Surrogate-model predictions

compound  space group  case  functional  reaction energy gain for La_Hf(-1) + v_Hf(-4) → La_Hf–v_Hf(-5) [eV]
polar orthorhombic HfO2  Pca21  V_Hf defect with a single La atom replacing Hf as its nearest neighbour  ML-predicted HSE06  -0.13